Predictions of a model fitted to DFT for materials that may not exist.

## Al18GeO5 in R-3m
ML-r2SCAN meta-GGA results
average linear thermal expansion coefficient at 300 K: 13.3 10⁻⁶/K

## NaPaOSe2 in Cmcm
ML-r2SCAN meta-GGA results
average linear thermal expansion coefficient at 300 K: 19.2 10⁻⁶/K

## AgIn3P2S2 in P-4m2
ML-r2SCAN+rVV10, quasi-harmonic to first order results
α_V/3 at 300 K (r2SCAN): 3.2 10⁻⁶/K

## BaMgSiO4 in Pm
ML-r2SCAN, quasi-harmonic to first order results
α_V/3 at 300 K (r2SCAN): 9.1 10⁻⁶/K

## CdMnSn2O7 in Cmcm
ML-r2SCAN, quasi-harmonic to first order results
α_V/3 at 300 K (r2SCAN): 6.5 10⁻⁶/K

## YPaN2Te in I4mm
ML-r2SCAN, quasi-harmonic to first order results
α_V/3 at 300 K (r2SCAN): 9.2 10⁻⁶/K

## B16SiP15 in Pmn21
ML-r2SCAN, quasi-harmonic to first order results
α_V/3 at 300 K (r2SCAN): 3.6 10⁻⁶/K

## La4Fe3Co4Ni9Sb48 in R-3
ML-r2SCAN, quasi-harmonic to first order results
α_V/3 at 300 K (r2SCAN): 11.2 10⁻⁶/K

## BaCa2O3 in P-3m1
ML-r2SCAN, quasi-harmonic to first order results
α_V/3 at 300 K (r2SCAN): 14.0 10⁻⁶/K

## Al4Sb3As in P-43m
ML-r2SCAN+rVV10 results
average linear thermal expansion coefficient at 300 K: 4.5 10⁻⁶/K

## AlYbO3 in Pca21
ML-r2SCAN, quasi-harmonic to first order results
α_V/3 at 300 K (r2SCAN): 6.8 10⁻⁶/K

## Hf3Zr7Nb2N12 in Pm-3m
ML-r2SCAN meta-GGA results
average linear thermal expansion coefficient at 300 K: 7.6 10⁻⁶/K

## Ti2MnAu in P4/mmm
ML-r2SCAN meta-GGA results
average linear thermal expansion coefficient at 300 K: 11.5 10⁻⁶/K

## Pd3Si in Pmmn
ML-r2SCAN meta-GGA results
average linear thermal expansion coefficient at 300 K: 13.1 10⁻⁶/K

## Ba3ScBiSb2 in C2/m
ML-r2SCAN meta-GGA results
average linear thermal expansion coefficient at 300 K: 13.4 10⁻⁶/K

## Zn4Ag2Mo5 in R3m
ML-r2SCAN meta-GGA results
average linear thermal expansion coefficient at 300 K: 11.5 10⁻⁶/K

## CaSe in P63mc
ML-r2SCAN+rVV10 results
average linear thermal expansion coefficient at 300 K: 6.6 10⁻⁶/K

## Pt5Si2 in I4/m
ML-r2SCAN meta-GGA results
average linear thermal expansion coefficient at 300 K: 9.4 10⁻⁶/K

## Y3Al18Ni in P21/c
ML-r2SCAN, quasi-harmonic to first order results
α_V/3 at 300 K (r2SCAN): 13.8 10⁻⁶/K

## MoMg in Fm-3m
ML-r2SCAN meta-GGA results
average linear thermal expansion coefficient at 300 K: 10.6 10⁻⁶/K

## Pr2CrAs2 in P42/mnm
ML-r2SCAN, quasi-harmonic to first order results
α_V/3 at 300 K (r2SCAN): 11.4 10⁻⁶/K

## Zr2Ga in I4/mcm
ML-r2SCAN meta-GGA results
average linear thermal expansion coefficient at 300 K: 8.6 10⁻⁶/K

## Rb6Co6SnSb3Pd2 in P63/mmc
ML-r2SCAN, quasi-harmonic to first order results
α_V/3 at 300 K (r2SCAN): 20.2 10⁻⁶/K

## CoWO3(SeO4) in P312
ML-r2SCAN+U results
average linear thermal expansion coefficient at 300 K: 12.3 10⁻⁶/K